BFeWO6 (C2/m) | ML-r²SCAN+U | predicted least direct gap: 2.26 eV
monoclinic SrCdSi2O6 (C2/c) | ML-r²SCAN+U and HSE06 | strongest infrared line: 905 cm-1
rhombohedral BiFe3(BO3)4 (R32) | ML-r²SCAN+U | elastic constant (C12): 162 GPa
PrCd (111) (Pm-3m)/LaCuOSe (101) (P4/nmm) | ML-r²SCAN+rVV10 | shortest distance across: 2.35 Å